Estimates, from a fitted model

Columns: ML-estimated bandgap [eV]; ML-estimated volume per atom [Å³]; ML-estimated formation enthalpy [eV/atom]; ML-estimated melting point [K]; ML-estimated highest phonon frequency [cm⁻¹]
lanthanum cerium bromide La<sub>0.99</sub>Ce<sub>0.01</sub>Br<sub>3</sub> | 5.26, 31.0, -2.35, 1068, 164
rubidium cadmium tin telluride Rb<sub>2</sub>CdSnTe<sub>4</sub> | 1.34, 35.9, -0.73, 987, 190
beryllium zinc oxide Be<sub>0.13</sub>Zn<sub>0.87</sub>O | 3.64, 11.33, -1.96, 1941, 713
TiH<sub>8</sub>N<sub>3</sub>ClO | 3.63, 9.94, -0.77, 536, 3299
barium calcium antimonide BaCa<sub>2</sub>Sb<sub>2</sub> | 1.74, 38.0, -1.21, 1675, 186
Rb4MnCl6 | 5.39, 31.2, -2.10, 832, 216
titanium copper selenide TiCu<sub>2</sub>Se<sub>4</sub> | 0.36, 20.7, -0.65, 1016, 307
TlGaCl4 | 4.77, 29.6, -1.34, 512, 367
lithium mercury indium sulfide Li<sub>3</sub>Hg<sub>2</sub>In<sub>3</sub>S<sub>8</sub> (P-4, No. 81) | 2.58, 23.2, -0.85, 1160, 395
RbBaCeS3 | 2.59, 31.2, -2.23, 1705, 274
HfS1.98O0.02 | 1.99, 22.2, -1.79, 1799, 347
magnesium manganese antimonide MgMn<sub>2</sub>Sb<sub>2</sub> | 0.80, 24.2, -0.30, 1245, 245
lanthanum neodymium gallium oxide La<sub>0.3</sub>Nd<sub>0.7</sub>GaO<sub>3</sub> | 4.57, 12.07, -3.06, 1881, 701
thallium tungsten oxide Tl<sub>2</sub>WO<sub>5</sub> | 3.17, 16.81, -1.60, 1030, 930
Cs3Nb2SiTe11 | 0.82, 37.1, -0.63, 961, 383
BaAl2S4 | 5.01, 25.1, -1.81, 1621, 525